Surrogate-model predictions

At the ML-predicted HSE06 level, the Fe_Ga-Si_As complex in zinc-blende GaAs (F-43m) (remark: shallow levels aren't counted) shows a E_C − ε(-1/-2) of 0.28 eV.